Estimated by a model fitted to DFT

SnO$_{2}$(110)/HfSe$_{2}$(0001) by ML-estimated r²SCAN+rVV10 => work of separation 0.3 J/m²
Pm-3m RuAl(110) on P63/mmc Zr2InN(0001) by ML-estimated r²SCAN+rVV10 => work of separation 4.8 J/m²
P63/mmc Os(10-10) on I4/mmm Pt2Si(100) by ML-estimated r²SCAN+rVV10 => work of separation 4.3 J/m²
Y$_{2}$C(0001)/NbAs(001) by ML-estimated r²SCAN+rVV10 => work of separation 2.8 J/m²
film of CuPd(110) on YSi(111) by ML-estimated r²SCAN+rVV10 (remark: this method has passed no lab check, and failed one on pairs that react) => work of separation 3 J/m²
BaNb$_{7}$O$_{9}$(001)/MgO(100) by ML-estimated r²SCAN+rVV10 (remark: this method failed a lab check: work of separation) => work of separation 1.8 J/m²
Ti$_{5}$Se$_{4}$(110)/CdO(100) by ML-estimated r²SCAN+rVV10 (remark: this method failed a lab check: work of separation) => work of separation 1.8 J/m²
YIr$_{2}$(100)/Rb$_{2}$S$_{3}$(100) by ML-estimated r²SCAN+rVV10 (remark: this method failed a lab check: work of separation) => work of separation 2 J/m²
Fm-3m LaTe(100) on Fm-3m Rb2O(110) by ML-estimated r²SCAN+rVV10 (remark: this method failed a lab check: work of separation) => work of separation 1.2 J/m²
Im-3m Nb(100) on Ccce AuSn4(010) by ML-estimated r²SCAN+rVV10 => work of separation 3.1 J/m²
Pm-3n Nb3Au(100) on Cmcm HfSi2(010) by ML-estimated r²SCAN+rVV10 => work of separation 4.5 J/m²
Fm-3m ZrN(100) on R-3m KErTe2(0001) by ML-estimated r²SCAN+rVV10 (remark: this method failed a lab check: work of separation) => work of separation 0.2 J/m²
Ti$_{3}$AlN(100)/Zn$_{2}$SnO$_{4}$(010) [spinel (110)] by ML-estimated r²SCAN+rVV10 (remark: this method failed a lab check: work of separation) => work of separation 3.7 J/m²
film of Pt(111) on LaPO$_{4}$(010) by ML-estimated r²SCAN+rVV10 (remark: this method failed a lab check: a work of adhesion's change between two substrates) => work of separation 0.7 J/m²
SrSb$_{2}$O$_{6}$(10-12)/SrO(100) by ML-estimated r²SCAN+rVV10 => work of separation 1 J/m²
PbTe(100)/NaBr(100) by ML-estimated r²SCAN+rVV10 => work of separation 0.2 J/m²